Values estimated by a neural network

ML-r2SCAN meta-GGA predicts that SnBaAs2 [No. 140] has an electronic permittivity by r2SCAN of 11.